Learned estimates of DFT results (not simulated directly).

When amorphous Y64Sr36 oxide is calculated with ML-r2SCAN (remark: a learned potential made the glass), the static dielectric constant is 16.0.